Machine-learning estimates, not calculations

An extra N atom between lattice sites with substitutional Cl on the O site as its nearest neighbour in alpha-Al2O3 in R-3c was studied in surrogate HSE06, where its fixed-charge binding energy (q = 0) equals 0.72 eV.

Boron migration by the vacancy mechanism in TaN in P-6m2 (WC-type, on N's site, paired with a vacancy of N) was studied in estimated r2SCAN, where its long-range migration barrier equals 4.66 eV.

B on Ge's site next to O on Ge's site in germanium was studied in ML-predicted HSE06, where its reaction energy gain for B_Ge(-1) + O_Ge(+1) → B_Ge–O_Ge(0) equals 0.4 eV.

Within ML-HSE06, F in interstitial configuration, q = +1 in Sc2O3 in Ia-3 (bixbyite) is found to have a rate-limiting migration barrier of 2.57 eV.

F on Ge's site next to P on Si's site in SiGe, ordered as zinc blende (the real alloy is random) was studied in ML-HSE06, where its energy gain upon F_Ge(-1) + P_Si(+1) + e⁻ → F_Ge–P_Si(-1) equals 1.5 eV.

Within ML-estimated HSE06, the Au_Si-K_Si pair in diamond cubic Si in Fd-3m is found to have a fixed-charge binding energy (q = +1) of 2.15 eV.

Within surrogate HSE06, Zn substituting for Ga beside La replacing a Ga atom in zinc-blende GaAs is found to have a binding energy when E_F lies at the valence band's top of 0.16 eV.

Within ML-predicted HSE06, the S_O-Sn_Zn complex in wurtzite ZnO in P63mc is found to have a Fermi-level-dependent binding energy at the conduction band's bottom of -0.01 eV.

Substitutional Al on the Hf site as a nearest neighbour of Ag occupying one Zr site in HfZrO4 in Pc (an ordered alloy) was studied in surrogate HSE06, where its complex binding energy, Ag_Zr(-2) + Al_Hf(-1) → Ag_Zr–Al_Hf(-3) equals 0.22 eV.

Within surrogate r2SCAN, Ta_Si with a neighbouring V_Si in TiSi2 (C54) is found to have a rate-limiting migration barrier of 1.66 eV.

Within ML-estimated HSE06, a V_Si vacancy beside a Si_C substitution in 4H-SiC in P63mc (remark: shallow levels aren't counted) is found to have a ε(+3/+2) referenced to the valence band edge of 0.02 eV.

A nearest-neighbor pair of an O_i interstitial and iodine at an oxygen site in bixbyite In2O3 was studied in ML-predicted HSE06 (remark: shallow levels aren't counted), where its transition level above valence band (+4/+2) equals 0.53 eV.

In on Zr's site next to Si on Zr's site in monoclinic ZrO2 was studied in ML-predicted HSE06, where its binding energy of the complex formed via In_Zr(-1) + Si_Zr(-1) → In_Zr–Si_Zr(-2) equals 0.12 eV.

Within surrogate HSE06, Mn interstitial carrying total charge +1 in CdTe (zinc-blende) is found to have a long-range migration barrier of 0.51 eV.

Si occupying one Ga site adjacent to a single Be atom replacing Ga in zinc-blende GaP was studied in ML-predicted HSE06, where its binding energy (positive if they attract) (Be_Ga(-1) + Si_Ga(+1) → Be_Ga–Si_Ga(0)) equals 0.34 eV.

W substituting for Zr beside Li on the Si site in zircon (ZrSiO4) was studied in surrogate HSE06 (remark: shallow levels aren't counted), where its distance of the +2/+1 level below the conduction band equals 5.56 eV.